{"formula": "KFeTe2", "sg": "I-4m2", "case": "(100) surface", "xc": "ML-r²SCAN+rVV10", "VBM depth below vacuum [eV]": 4.81}
{"formula": "AlZn2AgSe4", "sg": "I-42m", "case": "at a temperature of 300 K", "xc": "ML-r²SCAN", "lattice thermal conductivity κl in the absence of isotopic disorder [W/m·K]": 3.20}
{"formula": "V(SO4)2", "sg": "C2/m", "xc": "ML-r²SCAN", "hole effective mass [mₑ]": 10.3}
{"formula": "(0 0 1) Pd2ErSi2 surface", "sg": "I4/mmm", "xc": "ML-r²SCAN", "γ_surf [J m-2]": 1.78}
{"formula": "K5Gd2MgSc2AsS11", "sg": "I222", "xc": "ML-HSE06", "estimated Eg [eV]": 2.73}
{"formula": "HfS5", "sg": "Cmcm", "case": "S and Hf on each other's sites, charge: 0", "xc": "ML-r²SCAN+rVV10", "formation energy of a close antisite pair [eV]": 3.64}
{"formula": "AgCuFeAlS4", "sg": "P2221", "xc": "ML-r²SCAN+rVV10", "shear modulus μ [GPa]": 22.8}
{"formula": "CaSnO3/NaTaO3 heterojunction, coherently strained to (001)-oriented KNbO3", "xc": "an ML model of a dielectric-dependent hybrid + spin-orbit coupling", "remark": "this method failed a lab check", "conduction band step from the first layer to the second layer [eV]": -0.13}
{"formula": "(0 1 0) Cd3Ca2Ra5Si5S20 surface", "sg": "Ama2", "case": "from the bulk band edges", "xc": "ML-r²SCAN+rVV10", "VBM depth below vacuum [eV]": 5.41}
{"formula": "Nb2SeTe4 bilayer", "xc": "ML-r²SCAN+rVV10", "remark": "this method failed a lab check", "W_sep [J m-2]": 0.345}
{"formula": "RhPtZr4", "sg": "I422", "xc": "ML-r²SCAN", "shear modulus μ [GPa]": 22.0}
{"formula": "(0 1 0) Cu2Hg2AsBr surface", "sg": "C2/c", "xc": "ML-r²SCAN+rVV10", "γ_surf [J m-2]": 0.36}
{"formula": "crystalline Ta3NbC4 on top of SiO2", "xc": "ML-r²SCAN", "remark": "a learned potential made the glass; this method failed a lab check", "effective work function [eV]": 3.99}
{"formula": "GaDyTe3", "sg": "Cmc2_1", "xc": "ML-r²SCAN", "remark": "4f levels left out", "estimated Eg [eV]": 0.83}
{"formula": "non-crystalline Si0.52Sc0.38Al0.1O1.76", "xc": "an ML model of a learned potential", "ρ_mass [g/cm3]": 2.80}
{"formula": "SrInGaAs2", "sg": "P63mc", "case": "(11-20) surface", "xc": "ML-r²SCAN+D4", "γ_surf [J m-2]": 0.74}